| formula | space group | system | functional | remark | result |
|---|---|---|---|---|---|
| ThTi<sub>6</sub>N<sub>2</sub> | P2<sub>1</sub>2<sub>1</sub>2 | (1 1 1) slab | ML-r²SCAN | - | work function 3.48 eV |
| a-TiSiS (atomic ratio Ti:Si:S = 33:22:45) | - | - | ML-r2SCAN+rVV10 | a learned potential made the glass | formation energy per atom (E<sub>form</sub>) -0.91 eV/atom |
| PbSnO3/KTa0.25Nb0.75O3 on Sr0.5Pb0.5TiO3(001) | - | - | an ML model of a dielectric-dependent hybrid + spin-orbit coupling | this method failed a lab check | valence band offset (PbSnO<sub>3</sub> relative to KTa<sub>0.25</sub>Nb<sub>0.75</sub>O<sub>3</sub>) 0.56 eV |
| HoOsB<sub>4</sub> | P2/c | - | ML-r²SCAN | - | formation energy -0.60 eV/atom |
| Ba<sub>2</sub>Al<sub>2</sub>SiO<sub>7</sub> | P2<sub>1</sub> | (1 2 -1) slab, from the bulk band edges | ML-r²SCAN | - | E<sub>vac</sub> − E<sub>VBM</sub> 6.18 eV |
| Sr6CaZr(BO3)6 | R-3 | Al on Zr's site | ML-DD-RSH-CAM | further charges may be stable | (1−/0) thermodynamic transition level above the valence band edge 2.21 eV |
| MgCu<sub>4</sub>Al<sub>8</sub> | I4/mmm | - | ML-r²SCAN | - | ħω_p 5.12 eV |
| CdS(10-10)–Tb interface | - | - | ML-r²SCAN | - | interfacial energy γ -4.18 J/m2 |
| (10-14)-oriented Y7TmSi8Pd20 surface | #160 | - | an ML model of the study of adsorption in HSE06 (starting from r2SCAN's structures) | - | HSE06-calculated hydrogen adsorption energy ΔE_H -0.65 eV |
| WGa | R-3m | (02-21) surface | ML-r²SCAN | - | γ<sub>surf</sub> 1.82 J/m2 |
| Pt(001)/ZrN(001) | - | - | ML-r2SCAN+rVV10 | this method failed a lab check | ideal work of separation (W<sub>sep</sub>) 4.08 J/m2 |
| AgMg<sub>2</sub>InSe<sub>4</sub> | I-42m | N<sub>Se</sub>, Δμ at the growth limit of lowest defect ΔH<sub>f</sub> | ML-r2SCAN+rVV10 with HSE06 band edges | further charges may be stable | ΔH<sub>f</sub> (E<sub>F</sub> = E<sub>VBM</sub> + E<sub>g</sub>/2) 3.18 eV |
| BaUSiO<sub>6</sub> | I4<sub>1</sub>/acd | - | ML-r²SCAN | without LO-TO splitting | highest Γ-point phonon frequency 998 cm-1 |
| LiPuS<sub>2</sub>(VS<sub>4</sub>) | P-1 | - | ML-r²SCAN | - | effective mass of a hole (m*<sub>h</sub>) 3.5 m0 |
| crystalline RuLi on amorphous HfO2 | - | - | ML-r²SCAN | a learned potential made the glass; this method failed a lab check | effective workfunction Φ<sub>eff</sub> 3.64 eV |
| β-Al<sub>0.25</sub>In<sub>0.25</sub>Ga<sub>1.5</sub>O<sub>3</sub>/β-AlGaO<sub>3</sub> heterostructure, coherently strained to (010)-oriented β-In<sub>0.25</sub>Ga<sub>1.75</sub>O<sub>3</sub> | - | - | an ML model of a dielectric-dependent hybrid + spin-orbit coupling | this method failed a lab check | conduction band offset (β-AlGaO<sub>3</sub> relative to β-Al<sub>0.25</sub>In<sub>0.25</sub>Ga<sub>1.5</sub>O<sub>3</sub>) 1.00 eV |